Machine-learning estimates, not calculations

Fm-3m MgO(100) on Pnnm FeSe2(101)
functional: surrogate r²SCAN+rVV10
work of separation: 0.4 J/m²